Compound	Symmetry	Case	Theory	Remark	Result
TiN (100)/Y4C5 (100) stack	-	-	ML-r²SCAN+rVV10	this method failed a lab check	work of separation 1.15 J m⁻²
Pb2CdSe3	Cc, monoclinic	(010) surface	ML-r2SCAN meta-GGA	-	DFT-r2SCAN adsorption energy of atomic chlorine 0.13 eV
Hf-Mg-Zr-O-N glass (cation ratio Hf:Mg:Zr = 48:26:26, N/(N+O) = 0.06)	-	-	ML-r²SCAN+rVV10	a learned potential made the glass	formation energy -3.42 eV/atom
Ti4Zn3GePd4Rh6	Cmc21, orthorhombic	(130) surface	ML-r2SCAN meta-GGA	-	surface energy σ 1.87 J m⁻²
Ti33N40	P4/m, tetragonal	neutral vacancy on the N sublattice (V_N), N-rich limit	ML-r2SCAN meta-GGA	-	E_form 0.78 eV
Mo2B/Si (110), with interfacial P	-	-	ML-r²SCAN with HSE06 band edges	this method failed a lab check	electron Schottky barrier 0.40 eV
ordered In0.875Al0.125As	F-43m, cubic	In interstitial (In_i)	ML-HSE06 hybrid DFT	further charges may be stable	trap level E_t − E_v (+1/0) 0.65 eV
Cu3Au (111) deposited on PbWO4 (101)	-	-	ML-r²SCAN+rVV10 with HSE06 band edges	-	electron Schottky barrier 2.07 eV
KTa0.5Nb0.5O3/SrHf0.25Sn0.75O3 on PrScO3(001)	-	-	an ML model of a dielectric-dependent hybrid+SOC	this method failed a lab check	barrier height for holes going from KTa0.5Nb0.5O3 to SrHf0.25Sn0.75O3 0.63 eV
LaSrPSe	P4/mmm, tetragonal	calculated at 300 K	ML-r²SCAN+rVV10	-	isotope-pure lattice thermal conductivity (LTC) 9.7 W m⁻¹ K⁻¹
Sn4Pd6Mg	P-6m2, hexagonal	-	ML-r2SCAN meta-GGA	-	bare plasma frequency ω_pl 4.02 eV
Cu2NiLa	Cmcm, orthorhombic	(131) surface	ML-r²SCAN+rVV10	-	E_vac − E_F 3.38 eV
Sc2Te2S	R-3m, rhombohedral	Te-site Sb (Sb_Te), Δμ at the growth limit of lowest defect ΔH_f	ML-r²SCAN+rVV10 with HSE06 band edges	further charges may be stable	energy of defect formation with the Fermi level at the gap centre 0.95 eV
Pt3Sn (111) deposited on graphite-structured C (0001)	-	-	ML-r²SCAN+rVV10	this method failed a lab check	work of separation 0.50 J m⁻²
CaSb2O6	C2/m, monoclinic	vacancy on the Ca sublattice (V_Ca), Δμ at the growth limit of lowest defect ΔH_f	ML-r²SCAN with HSE06 band edges	further charges may be stable	energy of defect formation with the Fermi level at the gap centre 3.80 eV
Zn4AsPI2	I-42m, tetragonal	(001) surface	ML-r²SCAN+rVV10	-	ionisation energy 5.60 eV
V4Mn3SiF16	C2/m, monoclinic	-	ML-r²SCAN+U and HSE06	-	static relative permittivity 5.82
Ag3Te4Al	P4/mmm, tetragonal	-	ML-r2SCAN meta-GGA	-	enthalpy of formation -0.12 eV/atom
Hf–Fe–H glass (60 at.% Hf, 16 at.% Fe and 24 at.% H, mass density 2.536 g cm⁻³)	-	-	ML-r²SCAN+rVV10	a learned potential made the glass	Young's modulus of elasticity 127 GPa
largely disordered BeZr/ZrO2	-	-	ML-r2SCAN meta-GGA	a learned potential made the glass; this method failed a lab check	EWF 3.61 eV
CuSbS2 (001)/MnIr (110) stack	-	-	ML-r²SCAN+rVV10	this method failed a lab check	work of separation 2.35 J m⁻²
PdBa2Sb2	C2/m, monoclinic	-	ML-r²SCAN+rVV10	-	predicted VBM–CBM gap 0.00 eV
Y2RbNaSe4	P-6m2, hexagonal	-	ML-HSE06 hybrid DFT	-	predicted VBM–CBM gap 2.77 eV
CuCsN2S7	C2, monoclinic	-	ML-r²SCAN and HSE06	-	static relative permittivity 6.39